ML estimates (not calculations).

monoclinic ZnCrAsO6 [C2, No. 5] / ML-HSE06 / estimated band gap 1.95 eV
hexagonal CaZn2Al3 [P6/mmm, No. 191] / ML-PBEsol / resistivity ρ at 300 K 10.5 μΩ-cm
Al(100) [Fm-3m] contact to BaSi2O5(100) [Pnma] / ML-r²SCAN+rVV10 with HSE06 band edges (remark: this method failed a lab check) / Schottky barrier Φ_n 3.66 eV
film of Ga(010) on Mo2C(101) / ML-r²SCAN+rVV10 (remark: this method failed a lab check) / interfacial work of separation 2.98 J m⁻²
hexagonal AgBiO2 [P63/mmc, No. 194], vacancy-mediated Bi self-diffusion, ion charge: 1, path: the easiest / ML-r²SCAN on a learned potential's paths / migration energy 1.60 eV
interface between a-Sr0.8Sc0.2O1.1 and GaN / ML-r²SCAN with hybrid band edges (remark: a learned potential made the glass; this method failed a lab check) / conduction band offset (Sr0.8Sc0.2O1.1 minus GaN) 1.31 eV
orthorhombic Sn2CdS3 [Pnma, No. 62], diffusion of interstitial Cd, ion charge: 2, path: the easiest / ML-r²SCAN on a learned potential's paths / migration energy 0.39 eV
ZrSiSe/PtTe2 monolayer contact / ML-r²SCAN+rVV10 with HSE06 band edges (remark: this method failed a lab check) / Schottky barrier Φ_n 0.92 eV
hexagonal GdScInTe4Rh3 [P63/mmc, No. 194] / ML-r2SCAN / shear modulus 30.0 GPa
cubic Cr3N [Fm-3c, No. 226] / ML-r2SCAN / plasma energy 2.36 eV
monoclinic InGa2Cu3Si6W6Au2(001) slab [C2/m, No. 12] / ML-r²SCAN+rVV10 / workfunction 4.53 eV
tetragonal Mg4ZnCu4(211) slab [I4/mmm, No. 139] / ML-r2SCAN / workfunction 3.83 eV
tetragonal CsMgTaO4 [I-4, No. 82] / ML-r²SCANh (remark: without LO-TO splitting) / highest optical phonon frequency at Γ 898 1/cm
KTa3O8 [P21/c], (001) surface / ML-r2SCAN / ionisation energy 7.41 eV
monoclinic BaBiO4(010) slab [P21/c, No. 14] / ML-r²SCAN+rVV10 / surface energy per unit area 0.62 J m⁻²
tetragonal Sc2NiZn16 [P42/mnm, No. 136] / ML-r2SCAN / estimated band gap 0.00 eV
P63/mmc Mo2GaC(10-10) on P4/nmm TmOI(001) / ML-r²SCAN+rVV10 (remark: this method failed a lab check) / interfacial work of separation 0.31 J m⁻²
ZrPdZn [P-6m2] / ML-r2SCAN / estimated band gap 0.00 eV
GeTe2F6 [C2/m], at 300 K / ML-r²SCAN+rVV10 / κ_L (isotopically pure) 1.39 W/(m K)
PtAl [P4132], (210) surface / ML-r2SCAN / surface energy per unit area 1.81 J m⁻²
trigonal TaNb2Re3 [P-3m1, No. 164] / ML-r2SCAN / estimated band gap 0.00 eV
rhombohedral CaTiSb2(10-17) slab [R-3m, No. 166] / ML-r²SCAN+rVV10 / workfunction 3.95 eV
orthorhombic MgCa2O3 [Immm, No. 71] / ML-r²SCAN+rVV10 / ΔH_f -3.11 eV/atom
Lu3Si5 on InGaAs2(001) / ML-r2SCAN / interfacial energy σ 0.11 J m⁻²
Ge(111) [Fd-3m]/GdTaO4(001) [P2/c] / ML-r²SCAN+rVV10 (remark: this method failed a lab check) / interfacial work of separation 0.92 J m⁻²
InGaSb (In fraction 0.5)–GaAsSb (Sb fraction 0.6875) heterointerface on InP(001) / ML-HSE06 with spin–orbit coupling (remark: this method failed a lab check) / conduction-band offset (GaAs0.3125Sb0.6875 minus In0.5Ga0.5Sb) -0.02 eV
cubic Al8SbAs7 [F-43m, No. 216], Vac_Sb, defect formation energy minimized over growth conditions / ML-r²SCAN with HSE06 band edges (remark: further charges may be stable) / defect formation energy with E_F halfway between the VBM and CBM 2.47 eV
InP–In0.8125Al0.1875As0.875Sb0.125 heterointerface on AlAs0.25Sb0.75(001) / ML-HSE06 with spin–orbit coupling (remark: this method failed a lab check) / valence-band offset (InP minus In0.8125Al0.1875As0.875Sb0.125) -0.36 eV
CuAu(101) on SiC(11−20) (4H structure) / ML-r²SCAN+rVV10 (remark: this method failed a lab check) / interfacial work of separation 2.36 J m⁻²
Mg2ZnTe3 [Cc], Mg on Te's site, in the growth that favours it most / ML-r²SCAN with HSE06 band edges (remark: further charges may be stable) / defect formation energy with E_F halfway between the VBM and CBM 3.20 eV
orthorhombic LaPdIn2 [Cmcm, No. 63], Vac_La⁰, in the lanthanum-rich limit / ML-r2SCAN / formation energy 2.95 eV
InGaP (In fraction 0.125)–InAlP (In fraction 0.0625) heterointerface on GaAs(001) / ML-HSE06 with spin–orbit coupling (remark: this method failed a lab check) / conduction-band offset (In0.0625Al0.9375P minus In0.125Ga0.875P) -0.38 eV